# Neural-network predictions for possibly hypothetical materials (not simulated directly)

When the (010) surface of AlSBr (space group Pca21) is calculated with ML-r²SCAN+rVV10, the specific surface energy is 0.09 J/m2.
We ran ML-r²SCAN on Ti3Cr14Cd3B3 (space group #156) and found that its predicted VBM–CBM gap is 0.00 eV.
We ran ML-r²SCAN on amorphous Si78Al16La6 oxide (remark: a learned potential made the glass) and found that its ΔEf is -2.99 eV/atom.
When the Mg2Zn7GePdRu(001) surface (space group #1) is calculated with ML-RPBE, the ΔE_N (RPBE) is 0.60 eV.
We ran ML-r²SCAN on amorphous Sn23In13Sb6Se58 (remark: a learned potential made the glass) and found that its εs is 29.3.
We ran ML-r²SCAN with hybrid band edges on amorphous SiTiO4 on 4H-SiC (remark: a learned potential made the glass; this method failed a lab check) and found that its conduction-edge offset (SiTiO4 minus 4H-SiC) is 0.63 eV.
When Sc5Si3/InGaP2(001) is calculated with ML-r²SCAN, the specific interface energy γi is -0.78 J/m2.
When Ba6Mn3Bi8O29 (space group #25) is calculated with ML-HSE, the predicted VBM–CBM gap is 0.30 eV.